ML-r2SCAN gives amorphous Sc41La35Al15Y9 oxide (remark: a learned potential made the glass) a predicted bandgap with tail states of 4.02 eV. ML-r2SCAN gives amorphous Y38Si37Mg25 oxide (remark: a learned potential made the glass) a predicted bandgap with tail states of 4.45 eV.